Estimated by a model fitted to DFT

| Formula | Space group | Case | Method | Remark | Result |
|---|---|---|---|---|---|
| HfO2 (hafnium oxide) | Pca2_1, no. 29 | C_O–P_Hf | ML-HSE | shallow levels aren't counted | (+3/-1) CTL above the VBM 3.14 eV |
| zinc-blende GaAs | F-43m | As on Ga's site next to Be on Ga's site | estimated HSE | shallow levels aren't counted | (0/-1) CTL above the VBM 1.09 eV |
| zincblende boron arsenide | - | Nb_B–O_As | ML-predicted HSE | shallow levels aren't counted | (0/-1) CTL above the VBM 1.39 eV |
| wurtzite zinc oxide | - | Ru_i diffusion, 1+ charge state | estimated HSE | - | migration barrier 0.99 eV |
| h-boron nitride | - | O_N–Zr_B | ML-HSE | shallow levels aren't counted | (-1/-2) CTL above the VBM 5.31 eV |
| monoclinic zirconia | - | C_i diffusion, 2+ charge state | surrogate HSE | - | migration barrier 1.3 eV |
| zincblende aluminum arsenide | - | B_Al–H_i | estimated HSE | - | pairing energy ((B_Al-H_i)^+1 from B_Al^0 + H_i^+1, isolated defects minus complex) 0.42 eV |
| β-Si3N4 | P63/m | Sn on Si's site next to Sn on Si's site | ML-HSE | - | pairing energy ((Sn_Si-Sn_Si)^-2 from Sn_Si^-2 + Sn_Si^0, isolated defects minus complex) 0.15 eV |
| bixbyite indium oxide | Ia-3, no. 206 | Ni_In–Y_In | ML-HSE | shallow levels aren't counted | (+1/0) CTL above the VBM 0.82 eV |
| rutile tin dioxide | P4_2/mnm, no. 136 | Mn_Sn–Fe_i | estimated HSE | - | pairing energy ((Mn_Sn-Fe_i)^0 from Mn_Sn^-1 + Fe_i^+1, isolated defects minus complex) 1.17 eV |
| β-gallium oxide | - | Fe_Ga–Mo_Ga | estimated HSE | - | pairing energy ((Fe_Ga-Mo_Ga)^-1 from Fe_Ga^-1 + Mo_Ga^0, isolated defects minus complex) 0.05 eV |
| α-quartz silica | P3_221, no. 154 | N_O–N_i | ML-HSE | - | pairing energy ((N_O-N_i)^-2 from N_O^-1 + N_i^-1, isolated defects minus complex) -0.83 eV |
| 3C-gallium phosphide | - | B_Ga–N_P | ML-predicted HSE | - | pairing energy ((B_Ga-N_P)^-2 from B_Ga^0 + N_P^0 + 2 e⁻, isolated defects minus complex) -0.13 eV |
| diamond-cubic germanium | - | Pd_i diffusion, 1+ charge state | surrogate r²SCAN | - | migration barrier 0.1 eV |
| rutile (titanium dioxide) | - | defect pair of a Se atom occupying an O lattice site and an interstitial vanadium atom | ML-estimated HSE | - | pairing energy ((Se_O-vanadium_i)^+3 from Se_O^0 + vanadium_i^+3, isolated defects minus complex) 0.22 eV |
| zircon-type ZrSiO4 | - | B_Zr–P_Si | estimated HSE | - | pairing energy (neutral pair from neutral constituents, isolated defects minus complex) 5.74 eV |